Li10B14O25Br2 (F23) by ML-r2SCAN meta-GGA => m*<sub>pol</sub> (electron) 3.91 m_e
strontium magnesium oxide SrMgO<sub>2</sub> (Pnma) by ML-r2SCAN+rVV10 and r2SCAN => m*<sub>pol</sub> (electron) 0.65 m_e